crystal  functional  interfacial energy [J m⁻²]
interface between HfGe and SiGe(100)  ML-r²SCAN  1.3
interface between PtSn2 and ZnO(000-1)  ML-r²SCAN  1.1
interface between Er5Si3 and GaN(000-1)  ML-r²SCAN  0.1
interface between TiCu2Al and H-terminated diamond(110)  ML-r²SCAN  0.9
interface between TiS and diamond(100)  ML-r²SCAN  3.9
interface between Pb and ZnSe(110)  ML-r²SCAN  0.3
interface between AuCu and 6H-SiC(000-1)  ML-r²SCAN  1.6
interface between Sm and GaAs(100)  ML-r²SCAN  -3.6
interface between Cd and ZnO(0001)  ML-r²SCAN  0.7
interface between LaSn3 and 4H-SiC(000-1)  ML-r²SCAN  1.4
YB2 on BAs(110)  ML-r²SCAN  1.0
interface between Zr3Au and CdTe(110)  ML-r²SCAN  0.2
interface between ScSn2 and Ge(110)  ML-r²SCAN  0.3
interface between Y5Sn3 and GaAs(100)  ML-r²SCAN  -1.0
interface between Ni5Ga3 and 3C-SiC(100)  ML-r²SCAN  1.4
interface between ErAs and CdSe(10-10)  ML-r²SCAN  -0.3
ScPd on diamond(111)  ML-r²SCAN  2.5
interface between Ni2Si and GaN(0001)  ML-r²SCAN  2.0
interface between ScGa and Cd2SeTe(001)  ML-r²SCAN  -0.8
interface between PtPb4 and ZnO(0001)  ML-r²SCAN  1.0
Sn4As3 on β-Ga2O3(001)  ML-r²SCAN  1.1
interface between Ti2Pd and ZnO(10-10)  ML-r²SCAN  -2.3
LaB6 on AlGaN2(0001)  ML-r²SCAN  1.7
CuAl2 on diamond(111)  ML-r²SCAN  2.9